(310)-oriented tetragonal sodium lutetium oxide NaLuO₂ surface [I4₁/amd], from the bulk band edges | ML-DFT-HSE06 | valence band maximum below the vacuum level: 5.52 eV